Estimated by a model fitted to DFT

Calculations on hydrogen interstitial migration in α-quartz SiO$_2$ (P3$_2$21) (q=+1) with estimated r2SCAN yield a migration barrier of 0.51 eV.

With surrogate HSE06, we obtain for Al on N's site next to P on Al's site in wurtzite AlN (P63mc) a binding energy E$_b$ ($\mathrm{Al_{N}}^{-1}$ + $\mathrm{P_{Al}}^{0}$ -> ($\mathrm{Al_{N}}$-$\mathrm{P_{Al}}$)$^{-1}$, positive if bound) of 3.82 eV.

Calculations on La on B's site next to Sn on B's site in h-BN (P63/mmc) with estimated HSE06 yield a binding energy E$_b$ (Fermi level at the conduction band minimum, positive if bound) of 0.4 eV.

With estimated HSE06, we obtain for a hafnium-on-oxygen antisite defect adjacent to interstitial chromium in monoclinic HfO$_2$ a binding energy E$_b$ (Fermi level in the middle of the gap, positive if bound) of 0.55 eV.

With ML-estimated HSE06, we obtain for Cu on Sc's site next to N on O's site in cubic Sc2O3 (Ia-3) (remark: shallow levels aren't counted) a (0/-1) thermodynamic transition level above the valence band edge of 2.52 eV.

Calculations on a germanium-on-aluminum substitution adjacent to interstitial nitrogen in corundum (Al$_2$O$_3$) with ML-predicted HSE06 (remark: shallow levels aren't counted) yield a (+2/+1) thermodynamic transition level above the valence band edge of 2.32 eV.

Calculations on a sulfur-on-oxygen substitution adjacent to a tungsten-on-strontium substitution in tetragonal TiSrO$_3$ (I4/mcm) with ML-estimated HSE06 (remark: shallow levels aren't counted) yield a (0/-1) thermodynamic transition level above the valence band edge of 3.35 eV.

Calculations on a tellurium substitutional adjacent to a native carbon interstitial in diamond (C) with estimated HSE06 yield a binding energy E$_b$ ($\mathrm{Te_{C}}^{0}$ + $\mathrm{C_{i}}^{0}$ -> ($\mathrm{Te_{C}}$-$\mathrm{C_{i}}$)$^{0}$, positive if bound) of 5.04 eV.

With ML-HSE06, we obtain for a magnesium-on-carbon substitution adjacent to interstitial lithium in 4H-SiC (P6$_3$mc) (remark: shallow levels aren't counted) a (+1/0) thermodynamic transition level above the valence band edge of 1.08 eV.

Calculations on a silicon-on-gallium substitution adjacent to a tin-on-gallium substitution in zinc-blende GaP with ML-predicted HSE06 yield a binding energy E$_b$ ($\mathrm{Si_{Ga}}^{+1}$ + $\mathrm{Sn_{Ga}}^{+1}$ -> ($\mathrm{Si_{Ga}}$-$\mathrm{Sn_{Ga}}$)$^{+2}$, positive if bound) of -0.31 eV.

With ML-estimated HSE06, we obtain for boron interstitial migration in α-quartz GeO$_2$ (P3$_1$21) (q=+3) a migration barrier of 0.85 eV.

With ML-predicted HSE06, we obtain for Mg on Si's site next to Te on N's site in β-Si3N4 (P63/m) (remark: shallow levels aren't counted) a (+1/0) thermodynamic transition level above the valence band edge of 1.59 eV.

Calculations on a silver-on-gallium substitution adjacent to a nitrogen-on-oxygen substitution in β-Ga$_2$O$_3$ (C2/m) with ML-estimated HSE06 yield a binding energy E$_b$ (neutral pair from neutral constituents, positive if bound) of 1.55 eV.

Calculations on boron interstitial migration in zircon-type HfSiO$_4$ (I4$_1$/amd) (q=+1) with ML-predicted r2SCAN yield a migration barrier of 1.25 eV.

Calculations on a sodium-on-gallium substitution adjacent to a zinc-on-gallium substitution in wurtzite GaN with estimated HSE06 yield a binding energy E$_b$ (Fermi level in the middle of the gap, positive if bound) of -0.61 eV.

Calculations on Mg on Sn's site next to Zn on Sn's site in rutile SnO2 (P42/mnm) with ML-HSE06 (remark: shallow levels aren't counted) yield a (-3/-4) thermodynamic transition level above the valence band edge of 2.62 eV.

Calculations on a silver-on-hafnium substitution adjacent to a scandium-on-zirconium substitution in monoclinic ordered Hf$_{0.5}$Zr$_{0.5}$O$_2$ (Pc) (modeled as an ordered alloy) with ML-HSE06 yield a binding energy E$_b$ ($\mathrm{Ag_{Hf}}^{+1}$ + $\mathrm{Sc_{Zr}}^{0}$ -> ($\mathrm{Ag_{Hf}}$-$\mathrm{Sc_{Zr}}$)$^{+1}$, positive if bound) of 0.79 eV.

Calculations on tungsten interstitial migration in garnet Al$_5$Y$_3$O$_{12}$ (Ia$\bar{3}$d) (q=+2) with ML-HSE06 yield a migration barrier of 1.37 eV.

With ML-predicted HSE06, we obtain for a carbon-on-oxygen substitution adjacent to a lithium-on-silicon substitution in zircon (ZrSiO$_4$) a binding energy E$_b$ ($\mathrm{C_{O}}^{+6}$ + $\mathrm{Li_{Si}}^{-1}$ -> ($\mathrm{C_{O}}$-$\mathrm{Li_{Si}}$)$^{+5}$, positive if bound) of 6.74 eV.

Calculations on an arsenic-on-oxygen substitution adjacent to a strontium-on-lanthanum substitution in A-type La$_2$O$_3$ with ML-predicted HSE06 yield a binding energy E$_b$ ($\mathrm{As_{O}}^{+1}$ + $\mathrm{Sr_{La}}^{-1}$ -> ($\mathrm{As_{O}}$-$\mathrm{Sr_{La}}$)$^{0}$, positive if bound) of 0.42 eV.

With ML-HSE06, we obtain for a hafnium-on-yttrium substitution adjacent to interstitial copper in cubic Y$_2$O$_3$ (Ia$\bar{3}$) a binding energy E$_b$ (neutral pair from neutral constituents, positive if bound) of 1.18 eV.

Calculations on Si on S's site next to interstitial Cu in zinc-blende ZnS (F-43m) with ML-predicted HSE06 yield a binding energy E$_b$ (neutral pair from neutral constituents, positive if bound) of 2.73 eV.

With surrogate HSE06, we obtain for interstitial vanadium adjacent to interstitial vanadium in Si-I a binding energy E$_b$ ($\mathrm{vanadium_{i}}^{+1}$ + $\mathrm{vanadium_{i}}^{+1}$ -> ($\mathrm{vanadium_{i}}$-$\mathrm{vanadium_{i}}$)$^{+2}$, positive if bound) of 0.7 eV.

Calculations on a tantalum-on-zirconium substitution adjacent to a tantalum-on-zirconium substitution in m-ZrO$_2$ with ML-HSE06 (remark: shallow levels aren't counted) yield a (+1/0) thermodynamic transition level below the conduction band edge of 0.69 eV.